Estimates for ideal, clean interfaces

P6222 TaGe2(10-10) on P63/mmc Hf(0001)
functional: ML-r²SCAN+rVV10
interface separation energy: 3.86 J/m^2

AgYTe₂(100)/TiS₃(101̄)
functional: ML-r²SCAN+rVV10
interface separation energy: 0.23 J/m^2

SrPd₂(111)/NaCl(100)
functional: ML-r²SCAN+rVV10
remark: this method failed a lab check: work of separation
interface separation energy: 0.46 J/m^2

Ti₅Te₄(100)/Pd₄Se(100)
functional: ML-r²SCAN+rVV10
interface separation energy: 2.01 J/m^2

Sr₃SnO(110)/Ta₃Al₂C(110)
functional: ML-r²SCAN+rVV10
interface separation energy: 1.74 J/m^2

Nb₅Se₄(100)/Y₂BiO₂(103)
functional: ML-r²SCAN+rVV10
interface separation energy: 0.56 J/m^2

Pt(111)/Ta₂C(011̄1)
functional: ML-r²SCAN+rVV10
interface separation energy: 4.77 J/m^2

CsF(100)/PdP₂O₆(010)
functional: ML-r²SCAN+rVV10
interface separation energy: 0.36 J/m^2